Formula & Symmetry & Theory & ρλ along the most favorable axis [×10⁻¹⁶ Ω m²] \\
\hline
copper nickel rhodium oxide (CuNiRhO$_{4}$) & Imma, #74 & ML-r²SCAN+U & 28.4 \\